Estimates for ideal, clean interfaces

1. P6_3/mmc AuSn(10-11) grown on C2/c LaNbO4(010): ML-estimated r²SCAN+rVV10 (remark: this method failed a lab check: work of separation) work per unit area to separate the interface into two free surfaces 0.5 J/m²
2. Pm-3m TiRu(110) grown on Fd-3m Bi2Sn2O7(110): ML-estimated r²SCAN+rVV10 (remark: this method failed a lab check: work of separation) work per unit area to separate the interface into two free surfaces 2.5 J/m²
3. Pnma GeSe(100) on R-3m YOF(0001): ML-estimated r²SCAN+rVV10 work per unit area to separate the interface into two free surfaces 0.3 J/m²
4. Cmcm NiB(010) on Fm-3m AcH2(111): ML-estimated r²SCAN+rVV10 work per unit area to separate the interface into two free surfaces 2 J/m²
5. Pm-3m VRh3(110) on I4/mmm TaNi2(110): ML-estimated r²SCAN+rVV10 work per unit area to separate the interface into two free surfaces 4.9 J/m²
6. R-3m LaCuO2(01-12) grown on Fdd2 Sr3P4(110): ML-estimated r²SCAN+rVV10 work per unit area to separate the interface into two free surfaces 1 J/m²
7. I4/mcm CoSn2(110) grown on Im-3m Fe(111): ML-estimated r²SCAN+rVV10 work per unit area to separate the interface into two free surfaces 3.3 J/m²
8. Fm-3m Fe3Al(111) grown on P6/mmm TaB2(0001): ML-estimated r²SCAN+rVV10 work per unit area to separate the interface into two free surfaces 4.2 J/m²
9. P2_1/c Ba2TiO4(001) grown on P-3m1 BaMg2Bi2(10-11): ML-estimated r²SCAN+rVV10 work per unit area to separate the interface into two free surfaces 0.9 J/m²
10. P6_3/mmc Nb2AlC(0001) grown on Cmc2_1 Si2N2O(100): ML-estimated r²SCAN+rVV10 (remark: this method failed a lab check: work of separation) work per unit area to separate the interface into two free surfaces 3.5 J/m²
11. Co(0001) deposited on SnO2(101): ML-estimated r²SCAN+rVV10 (remark: this method failed a lab check: a work of adhesion's change between two substrates) reversible work per unit area to separate the interface into two free surfaces 2.3 J/m²
12. Pbam Ru5Si3(010) grown on Fm-3m LiH(100): ML-estimated r²SCAN+rVV10 (remark: this method failed a lab check: work of separation) work per unit area to separate the interface into two free surfaces 1.2 J/m²
13. Cu3Au(111) deposited on C54-structured TiSi2(010): ML-estimated r²SCAN+rVV10 (remark: this method has passed no lab check, and failed one on pairs that react) reversible work per unit area to separate the interface into two free surfaces 3 J/m²
14. CuAu(101) deposited on SrMoO4(112): ML-estimated r²SCAN+rVV10 (remark: this method failed a lab check: a work of adhesion's change between two substrates) reversible work per unit area to separate the interface into two free surfaces 0.7 J/m²
15. F-43m AlAs(100) grown on Pnma CaSnO3(010): ML-estimated r²SCAN+rVV10 work per unit area to separate the interface into two free surfaces 2.4 J/m²
16. P6_3/mmc AlTi4N3(0001) grown on Pm-3m RuAl(110): ML-estimated r²SCAN+rVV10 work per unit area to separate the interface into two free surfaces 5.3 J/m²